Note: every value here is a machine-learned estimate of the named method's result; none was calculated or measured. Some random noise has been added.

The ML-predicted HSE data give the total neutral-cluster binding energy for a monovacancy with two Sn substituted in its first shell in α-germanium as 1.3 eV.
ML-predicted HSE puts the association energy for neutral defects (positive = bound) for Mg on the Ge site complexed with As on the Ge site in zinc-blende Si0.5Ge0.5 (an ordered alloy) at about 1.8 eV.
ML-predicted HSE puts the trap binding energy (last interstitial only, all species neutral, positive if trapped) for one Cl atom in an interstitial position attached to a monovacancy with one Mg substituted in its first shell in diamond-cubic Ge (Fd-3m) at about 2.9 eV.
Entry for Ni on Si's site next to Ni on Si's site in diamond cubic Si (Fd-3m): ML-predicted HSE pair binding energy (isolated defects minus complex) for neutral pair from neutral constituents = 0.33 eV.
When the defect in α-germanium made by adding one Ti atom in an interstitial position to a single GaV defect is treated with ML-predicted HSE, the capture energy (drop in energy on adding one neutral interstitial to the neutral cluster) is 2.91 eV.
